Surrogate-model predictions

According to estimated HSE06, a complex of indium substituting for hafnium and a nitrogen interstitial in polar orthorhombic HfO2 has a binding energy (positive if they attract) (In_Hf(-1) + N_i(+3) → In_Hf–N_i(+2)) of 1.07 eV.
According to ML-estimated HSE06, P on O's site next to interstitial Co in sapphire (Al2O3) has a fixed-charge binding energy for P_O(0) + Co_i(+1) → P_O–Co_i(+1) of 1.67 eV.
According to ML-HSE06, the Mg_Zr-Co_i pair in Hf0.5Zr0.5O2 in hafnia's polar orthorhombic form, with Hf and Zr in alternate (001) planes has a binding energy (positive if they attract) (Mg_Zr(-1) + Co_i(+3) → Mg_Zr–Co_i(+2)) of 2.13 eV.
According to ML-HSE06, Sn on the Al sublattice as a nearest neighbour of one Ga atom in place of a host Al atom in wurtzite AlN (P63mc) has a stabilization energy of the pair in Ga_Al(0) + Sn_Al(+1) → Ga_Al–Sn_Al(+1) of 0 eV.
At the ML-estimated HSE06 level, the Li_Ga-Si_Ga complex in crystalline InGaZnO4, with Ga and Zn ordered in rows shows a binding energy (positive if they attract) (between neutral defects) of 2.96 eV.
At the surrogate HSE06 level, Na at an interstitial site next to As on the Zr sublattice in monoclinic ZrO2 (P21/c) shows a binding energy (positive if they attract) (Fermi level at mid-gap) of 0.28 eV.
At the ML-estimated HSE06 level, titanium at an indium site beside beryllium replacing an indium atom in bixbyite In2O3 (Ia-3) shows a binding energy (positive if they attract) (Fermi level at the conduction band's bottom) of 0.48 eV.
At the ML-estimated HSE06 level, B in place of one Si atom next to Ba on the Ge site in SiGe, ordered as zinc blende (the real alloy is random) shows a reaction energy gain for B_Si(-1) + Ba_Ge(0) → B_Si–Ba_Ge(-1) of 0.83 eV.
At the surrogate HSE06 level, a vacant Si site beside an As atom occupying a Si site in 3C-SiC (F-43m) shows a complex binding energy for total charge 0 of 0.65 eV.
At the ML-HSE06 level, Nb substituting for Mg next to a vacancy on the Mg site in rock-salt MgO shows an association energy for Nb_Mg(0) + v_Mg(-2) → Nb_Mg–v_Mg(-2) of 0.29 eV.
According to ML-HSE06, the Fe_Mo substitutional defect and the C_Mo substitutional defect on neighbouring sites in 2H-MoS2 (P63/mmc) has an energy gain upon C_Mo(-1) + Fe_Mo(0) → C_Mo–Fe_Mo(-1) of 0.03 eV.
According to estimated HSE06, the Al_Ga-Sn_Ga pair in CuAu-I ordered InGaAs2 (an ordered alloy) has a binding energy of the pair in charge state +1 of -0.02 eV.